Predictions of a model fitted to DFT for possibly hypothetical materials (not calculations)

Crystal & Method & Remark & Result \\
\hline
interface of β-Ga$_2$O$_3$ with β-Al$_{1.25}$In$_{0.5}$Ga$_{0.25}$O$_3$, coherently strained to (001)-oriented β-Ga$_2$S$_3$ & an ML model of a dielectric-dependent hybrid + spin-orbit coupling & this method failed a lab check & conduction-band edge of β-Al$_{1.25}$In$_{0.5}$Ga$_{0.25}$O$_3$ above that of β-Ga$_2$O$_3$ 0.40 eV \\
interface of Y$_{0.5}$Bi$_{0.5}$Al$_{0.25}$In$_{0.75}$O$_3$ with KTa$_{0.75}$Nb$_{0.25}$O$_3$, coherently strained to (001)-oriented SrTiO$_3$ & an ML model of a dielectric-dependent hybrid + spin-orbit coupling & this method failed a lab check & conduction-band edge of KTa$_{0.75}$Nb$_{0.25}$O$_3$ above that of Y$_{0.5}$Bi$_{0.5}$Al$_{0.25}$In$_{0.75}$O$_3$ -1.58 eV \\
interface of Ba$_{0.5}$Ca$_{0.5}$HfO$_3$ with PbHf$_{0.25}$Ti$_{0.75}$O$_3$, coherently strained to (001)-oriented KNbO$_3$ & an ML model of a dielectric-dependent hybrid + spin-orbit coupling & this method failed a lab check & conduction-band edge of PbHf$_{0.25}$Ti$_{0.75}$O$_3$ above that of Ba$_{0.5}$Ca$_{0.5}$HfO$_3$ -2.11 eV \\
interface of K$_{0.5}$Na$_{0.5}$TaO$_3$ with KTaO$_3$, coherently strained to (001)-oriented SrTiO$_3$ & an ML model of a dielectric-dependent hybrid + spin-orbit coupling & this method failed a lab check & conduction-band edge of KTaO$_3$ above that of K$_{0.5}$Na$_{0.5}$TaO$_3$ -0.19 eV \\
interface of BaTiO$_3$ with K$_{0.5}$Na$_{0.5}$NbO$_3$, coherently strained to (001)-oriented GdScO$_3$ & an ML model of a dielectric-dependent hybrid + spin-orbit coupling & this method failed a lab check & conduction-band edge of K$_{0.5}$Na$_{0.5}$NbO$_3$ above that of BaTiO$_3$ -0.40 eV \\
interface of PbSn$_{0.5}$Ti$_{0.5}$O$_3$ with BaTiO$_3$, coherently strained to (001)-oriented Ba$_{0.5}$Ca$_{0.5}$SnO$_3$ & an ML model of a dielectric-dependent hybrid + spin-orbit coupling & this method failed a lab check & conduction-band edge of BaTiO$_3$ above that of PbSn$_{0.5}$Ti$_{0.5}$O$_3$ -0.54 eV \\
interface of La$_{0.5}$Bi$_{0.5}$Sc$_{0.5}$In$_{0.5}$O$_3$ with Sr$_{0.5}$Pb$_{0.5}$Hf$_{0.75}$Ti$_{0.25}$O$_3$, coherently strained to (001)-oriented PbTiO$_3$ & an ML model of a dielectric-dependent hybrid + spin-orbit coupling & this method failed a lab check & conduction-band edge of Sr$_{0.5}$Pb$_{0.5}$Hf$_{0.75}$Ti$_{0.25}$O$_3$ above that of La$_{0.5}$Bi$_{0.5}$Sc$_{0.5}$In$_{0.5}$O$_3$ -0.45 eV \\
interface of β-Al$_{0.5}$Ga$_{1.5}$O$_3$ with β-Al$_{1.5}$In$_{0.5}$O$_3$, coherently strained to ($\bar{2}$01)-oriented β-Al$_{0.5}$Ga$_{1.5}$O$_3$ & an ML model of a dielectric-dependent hybrid + spin-orbit coupling & this method failed a lab check & conduction-band edge of β-Al$_{1.5}$In$_{0.5}$O$_3$ above that of β-Al$_{0.5}$Ga$_{1.5}$O$_3$ 0.59 eV \\
β-Al0.75Ga1.25O3/β-Al0.5In0.25Ga1.25O3 on β-AlIn0.25Ga0.75O3(−201) & an ML model of a dielectric-dependent hybrid + spin-orbit coupling & this method failed a lab check & conduction-band edge of β-Al$_{0.5}$In$_{0.25}$Ga$_{1.25}$O$_3$ above that of β-Al$_{0.75}$Ga$_{1.25}$O$_3$ -0.30 eV \\
interface of NaNbO$_3$ with AgTaO$_3$, coherently strained to (001)-oriented Ca$_{0.5}$Pb$_{0.5}$SnO$_3$ & an ML model of a dielectric-dependent hybrid + spin-orbit coupling & this method failed a lab check & conduction-band edge of AgTaO$_3$ above that of NaNbO$_3$ 0.54 eV \\
interface of La$_{0.5}$Bi$_{0.5}$LuO$_3$ with KTaO$_3$, coherently strained to (001)-oriented SrZrO$_3$ & an ML model of a dielectric-dependent hybrid + spin-orbit coupling & this method failed a lab check & conduction-band edge of KTaO$_3$ above that of La$_{0.5}$Bi$_{0.5}$LuO$_3$ -1.16 eV \\
LaGa0.75Sc0.25O3/KNbO3 on KTa0.5Sb0.5O3(001) & an ML model of a dielectric-dependent hybrid + spin-orbit coupling & this method failed a lab check & conduction-band edge of KNbO$_3$ above that of LaGa$_{0.75}$Sc$_{0.25}$O$_3$ -3.41 eV \\